Estimates, from a fitted model

Columns: ML-estimated thermal conductivity κ [W/(m K)]; ML-estimated volume per atom [Å³]; ML-estimated formation enthalpy [eV atom⁻¹]; ML-estimated bulk modulus [GPa]; ML-estimated Debye temperature [K]
Na₁₁Mg₂Sb₅: 1.45, 29.2, -0.54, 24.0, 250
Rb₇Mg₁₂Sb₁₂: 2.42, 32.5, -0.61, 24.1, 210
Ca₂La₁₀S₁₇: 1.32, 23.8, -2.46, 74, 300
Li₄Mo₂₁O₂₅: 5.8, 11.60, -1.70, 149, 420
As₀.₈₂Au₀.₁₈: 2.42, 22.2, 0.01, 53, 230
Al₃InCoAs₅: 3.81, 21.6, -0.40, 70, 310
RbLiCdCl₄: 0.81, 27.4, -1.86, 17.5, 180
BrCl (bromine monochloride): 1.24, 30.6, -0.12, 7.5, 130
Zn₄O₇: 5.7, 10.17, -1.10, 171, 500
Rb₂LiHoF₆: 1.37, 15.75, -3.64, 42.7, 300
Al₂Ag₃AuS₆: 0.347, 21.3, -0.62, 58, 210
Hf₈NiN₆O₈: 4.59, 11.53, -2.74, 225, 450
CaMg2Pt2: 59, 20.1, -0.78, 84, 240
Ca0.3Sr0.7F2: 3.68, 15.33, -4.22, 72, 400
Nd2Si2S7: 1.00, 22.7, -1.59, 49.3, 290
Bi2Te2O (R-3m): 0.80, 27.8, -0.50, 45.6, 160